ML estimates for real and hypothetical materials (not simulated directly)

With ML-r²SCAN+U, we obtain for Li2V(PO4)F2 (P63/mmc) a formation energy of -2.78 eV atom⁻¹.